Estimated by a model fitted to DFT

Ti2C (100) (Fd-3m)/BaHCl (001) (P4/nmm) by surrogate r2SCAN+rVV10 (remark: this method failed a lab check: work of separation) → interfacial work of separation 0.62 J/m2